Machine-learning estimates, not calculations

Calculations on P63/mmc Ru(10-10) on Pm-3m Po(100) with surrogate r²SCAN+rVV10 yield a W_sep of 2.57 J/m2. Calculations on orthorhombic CaCl2 (010) covered by tetragonal CdSnAs2 (100) with surrogate r²SCAN+rVV10 yield a W_sep of 0.33 J/m2. With surrogate r²SCAN+rVV10, we obtain for tetragonal NbPd3 (001) covered by tetragonal Zr3Ge (100) a W_sep of 4.03 J/m2. Calculations on Zn (0001) in contact with Hf-terminated SrHfO3 (101) (orthorhombic perovskite structure) with surrogate r²SCAN+rVV10 (remark: this method failed a lab check: a work of adhesion's change between two substrates) yield a W_sep of 0.83 J/m2.